Surrogate-model predictions

According to surrogate HSE06, the Sr_Hf-Be_i complex in monoclinic HfO2 has a fixed-charge binding energy (q = 0) of 1.34 eV.